GaPb₂CuSe₄ [P-42m, tetragonal]; ML-r2SCAN; electronic dielectric permittivity εel (r2SCAN meta-GGA) 11
C16H12I2 [R-3m]; ML-r2SCAN and r2SCAN+rVV10; high-frequency dielectric constant ε∞ 3.4